ML-r2SCAN+rVV10 predicts that CSn2 [No. 147] has a formation energy of 0.03 eV/atom. ML-r²SCAN gives amorphous silicon magnesium yttrium oxynitride (Mg/(Si+Mg+Y) = 0.06, Y/(Si+Mg+Y) = 0.05, N/(N+O) = 0.2) (remark: a learned potential made the glass) a formation energy of -2.50 eV/atom. ML-r²SCAN predicts that the (151) facet of In4Pd5Fe [No. 65] has a surface energy of 1.06 J/m2. ML-r²SCAN predicts that ScAgSrSe3 [No. 2] has an electron effective mass of 0.82 m_e. ML-r²SCAN gives amorphous SiO2/HfO2 with an oxide layer of 75% Na and 25% Y (remark: a learned potential made the glass; this method failed a lab check; the HfO2 is largely crystalline) a threshold shift of -1.359 V. ML-r2SCAN+rVV10 gives a-Zr0.96Li0.04O1.94 (remark: a learned potential made the glass) a density of 5.45 g/cm³. ML-r2SCAN+rVV10 gives a-Al0.49B0.27Si0.24O1.62 (remark: a learned potential made the glass) a formation energy of -2.94 eV/atom. ML-r2SCAN with HSE06 band edges gives V_Ca in ZrCaN2 [No. 166] (growth conditions giving the lowest defect formation energy) (remark: further charges may be stable) a formation energy with Fermi level in mid gap of 3.39 eV. an ML model of a dielectric-dependent hybrid+SOC predicts that β-Al1.5Ga0.5O3/β-AlGaO3 on β-Al0.5Ga1.5O3(−201) (remark: this method failed a lab check) has a hole barrier from the first layer into the second of -0.18 eV. ML-r2SCAN+rVV10 gives the (101) facet of Cs4Te2O3S [No. 1] a surface energy of 0.25 J/m2. ML-r2SCAN+rVV10 predicts that a-Ta0.66Y0.34O2.16 (remark: a learned potential made the glass) has a formation energy of -3.32 eV/atom. ML-r2SCAN+rVV10 gives the (11-1) facet of Cd3Sr3Rb4Cs2Sb6 [No. 6] an ionization potential of 2.78 eV. ML-r2SCAN+rVV10 with HSE06 band edges gives monolayer PtSe2 on CuZn(110) (remark: this method failed a lab check) an electron barrier of 0.89 eV. ML-r²SCAN predicts that a-Zn0.52Al0.25Ga0.15Zr0.08O1.28 (remark: a learned potential made the glass) has a static dielectric constant of 12.1. ML-r²SCAN predicts that the Ge(110)–VP interface has an interface energy of 1.54 J/m². ML-r2SCAN with HSE06's shift predicts that amorphous Hf72Y17B11 oxide (remark: a learned potential made the glass; this method failed a lab check) has a predicted Tauc gap of 5.54 eV. ML-r2SCAN+rVV10 predicts that Be2ZnS3 [No. 33] has a predicted band gap of 3.93 eV. ML-r²SCAN predicts that the (112) facet of Ga2Y5Sb [No. 140] has an adsorption energy of Cl by r2SCAN of -3.58 eV. ML-DD-RSH-CAM predicts that H_i in PbTiO3 [No. 11] (remark: further charges may be stable) has a transition level above valence band (+1/0) of 3.11 eV. ML-PBE0 gives MnCsO4 [No. 146] an electronic permittivity of 2.47. ML-r²SCAN gives TcSn2La12SrO24 [No. 2] a formation energy of -3.25 eV/atom. ML-r2SCAN+rVV10 gives C13H11ClCuRu3 [No. 36] a shear modulus of 12.9 GPa. ML-r2SCAN+rVV10 predicts that a K2O(110)/GaAs(110) junction (remark: this method failed a lab check) has a work of separation of 1.20 J/m². ML-r2SCAN+D4 predicts that WInVBr2O6 [No. 2] has a predicted band gap of 1.83 eV. ML-r²SCAN gives the (010) facet of SnZn2Te4 [No. 62] an ionization potential of 5.26 eV. ML-r2SCAN+rVV10 predicts that ordered Ba0.5Ca0.5O [No. 166] (remark: without LO-TO splitting) has a highest zone-center phonon of 439 cm-1. ML-r2SCAN+rVV10 with HSE06 band edges predicts that F_S in ordered Hg0.75Zn0.25S [No. 215] (growth conditions giving the lowest defect formation energy) (remark: further charges may be stable) has a formation energy with Fermi level in mid gap of 0.46 eV. ML-r2SCAN+rVV10 with HSE06 band edges predicts that Ni_Mg in Zn2CdMgSe4 [No. 121] (remark: further charges may be stable) has a transition level above valence band (0/-1) of 2.10 eV. ML-r2SCAN+rVV10 predicts that two-layer MnCo2S4 (remark: this method failed a lab check) has a work of separation of 0.426 J/m². ML-r2SCAN+rVV10 gives Fd-3m LuIr2(100) on Pnma GeS(100) (remark: this method failed a lab check) a work of separation of 2.32 J/m². ML-r2SCAN+rVV10 predicts that a-Te0.86Si0.11Ge0.03 (remark: a learned potential made the glass) has a formation energy of 0.08 eV/atom. an ML model of a dielectric-dependent hybrid+SOC gives the interface of CaxPb1−xTiO3 (x = 0.5) with LaAlxLu1−xO3 (x = 0.5), (001) orientation, at the in-plane lattice constant of PbTiO3 (remark: this method failed a lab check) an electron barrier from the first layer into the second of 3.15 eV.